{"compound": "Pb7Ti4Si3O21", "space_group": "R3", "method": "ML-r2SCAN", "electronic permittivity by r2SCAN": 5.24}
{"compound": "orthorhombic BeNb₆ZnFe₃Co₅", "space_group": "Cmmm", "method": "ML-r2SCAN", "shear modulus [GPa]": 79}